Machine-learning estimates, not calculations

compound, theory, remark, W_sep [J/m²]
P63/mmc Nd(0001) on R-3m B6P(10-11), ML-r2SCAN+rVV10, this method failed a lab check: work of separation, 3.51
zinc aluminate (110) on silver indium sulfide (110), ML-r2SCAN+rVV10, -, 1.15
P63mc CdS(10-10) on Pnnm CaBr2(010), ML-r2SCAN+rVV10, -, 0.62
ZrPtGe(001) on Ba₂PCl(0001), ML-r2SCAN+rVV10, this method failed a lab check: work of separation, 0.82